Machine-learning estimates, not calculations

V3Ge(111)/PtSe2(0001) interface
functional: ML-estimated r2SCAN+rVV10
work of separation: 2.6 J/m2

ThRh3(111)/Bi(01-12) interface
functional: ML-estimated r2SCAN+rVV10
work of separation: 2.4 J/m2

Fd-3m YNi2(111) on Fm-3m SrSe(100)
functional: ML-estimated r2SCAN+rVV10
remark: this method failed a lab check: work of separation
work of separation: 1.2 J/m2

Ti6O(0001)/FeNi3(111) interface
functional: ML-estimated r2SCAN+rVV10
work of separation: 5.3 J/m2

V3Ge(100)/Au(100) interface
functional: ML-estimated r2SCAN+rVV10
work of separation: 3.3 J/m2

hexagonal NbN(10-10)/Ti2O(10-10) interface
functional: ML-estimated r2SCAN+rVV10
work of separation: 4.5 J/m2

F-43m ZnTe(111)A on P21/c Ba2Bi2O5(10-1)
functional: ML-estimated r2SCAN+rVV10
work of separation: 0.6 J/m2

Fm-3m ThSe(100) on Pm-3m TbZn(110)
functional: ML-estimated r2SCAN+rVV10
work of separation: 1.5 J/m2

P-31m Ta2N(10-10) on P63/mmc Zn(0001)
functional: ML-estimated r2SCAN+rVV10
work of separation: 2.7 J/m2

Cu2HgSiSe4(010)/SnS(100) interface
functional: ML-estimated r2SCAN+rVV10
work of separation: 0.3 J/m2

Co2FeAl(110)/WN(10-10) interface
functional: ML-estimated r2SCAN+rVV10
work of separation: 2.5 J/m2

LaSeF(10-10)/MgGeP2(001) interface
functional: ML-estimated r2SCAN+rVV10
work of separation: 0.9 J/m2